# Learned estimates of DFT results

When NiGe (101) (Pnma) is calculated with ML-r2SCAN+rVV10, the workfunction is 4.9 eV.